Values estimated by a neural network for materials that may not exist

With ML-r2SCAN, we obtain for YSc5As6 (space group Cmcm) a bulk modulus of 90 GPa.
With ML-r2SCAN, we obtain for Ir3InAl2 (space group P4/mmm) a plasma frequency of 5.28 eV.
With ML-r2SCAN, we obtain for amorphous cobalt-iron-tantalum-boron (58 at.% Co, 15 at.% Fe, 9 at.% Ta and 18 at.% B) (remark: a learned potential made the glass; the modulus is about 15% above a fully relaxed glass's) a Young's modulus of 182 GPa.
With ML-r2SCAN+U, we obtain for the (10-14) surface of Mg3V4Sb2O15 (space group R-3m) a surface energy of 0.91 J/m².